ML-r2SCAN+rVV10 gives Pnma YScO3(001) on Fm-3m Cu(110), fit 3 (remark: this method failed a lab check) a W$_{sep}$ of 1.6 J m-2. ML-r2SCAN+rVV10 predicts that a tetragonal Pt$_{2}$Si(101)/cubic InAs(100) stack (remark: this method failed a lab check) has a W$_{sep}$ of 1.8 J m-2. ML-r2SCAN+rVV10 predicts that a scheelite ZrGeO$_{4}$(001)/rhombohedral RbHoSe$_{2}$(0001) stack (remark: this method failed a lab check) has a W$_{sep}$ of 0.2 J m-2. ML-r2SCAN+rVV10 predicts that a cubic MgAl$_{2}$O$_{4}$(111)/monoclinic HfZrO$_{4}$(10$\bar{2}$) [ferroelectric hafnia (210)] stack (remark: this method failed a lab check) has a W$_{sep}$ of 3.0 J m-2. ML-r2SCAN+rVV10 predicts that a monoclinic MoTe$_{2}$(001)/cubic LaPd$_{3}$(100) stack (remark: this method failed a lab check) has a W$_{sep}$ of 1.6 J m-2. ML-r2SCAN+rVV10 gives Fm-3m Co2MnGa(110) on P-31m Ta2N(0001) (remark: this method failed a lab check) a W$_{sep}$ of 5.3 J m-2. ML-r2SCAN+rVV10 predicts that a tetragonal Ba$_{4}$As$_{2}$O(001)/hexagonal Hf(0001) stack (remark: this method failed a lab check) has a W$_{sep}$ of 1.5 J m-2. ML-r2SCAN+rVV10 gives an orthorhombic YSi(111)/trigonal MgCl$_{2}$(0001) stack (remark: this method failed a lab check) a W$_{sep}$ of 0.3 J m-2. ML-r2SCAN+rVV10 predicts that R-3 NaBiO3(0001) on Pm-3m RbAu(110) (remark: this method failed a lab check) has a W$_{sep}$ of 0.8 J m-2. ML-r2SCAN+rVV10 predicts that a FeSi-type PdGa(100)/benitoite-type BaTiSi$_{3}$O$_{9}$(0001) stack (remark: this method failed a lab check) has a W$_{sep}$ of 1.4 J m-2. ML-r2SCAN+rVV10 predicts that a rhombohedral Sb$_{2}$Te$_{2}$Se(0001)/anti-K2NiF4-type Ca$_{4}$P$_{2}$O(110) stack, lattice match 2 (remark: this method failed a lab check) has a W$_{sep}$ of 0.5 J m-2. ML-r2SCAN+rVV10 gives a hexagonal BeO(0001)A/kesterite-type Cu$_{2}$ZnSnS$_{4}$(001) stack, lattice match 2 (remark: this method failed a lab check) a W$_{sep}$ of 1.3 J m-2. ML-r2SCAN+rVV10 gives Fm-3m ScB12(110) on I4/mmm Rb2HgO2(001) (remark: this method failed a lab check) a W$_{sep}$ of 1.2 J m-2. ML-r2SCAN+rVV10 predicts that a L12 TmIn$_{3}$(100)/cubic LaAlO$_{3}$(110) stack (remark: this method failed a lab check) has a W$_{sep}$ of 1.5 J m-2. ML-r2SCAN+rVV10 predicts that a C54 RuAl$_{2}$(001)/rhombohedral AlF$_{3}$(10$\bar{1}$4) stack (remark: this method failed a lab check) has a W$_{sep}$ of 0.9 J m-2. ML-r2SCAN+rVV10 predicts that a tetragonal TaP(001)/cubic LuRh$_{2}$(111) stack (remark: this method failed a lab check) has a W$_{sep}$ of 5.0 J m-2.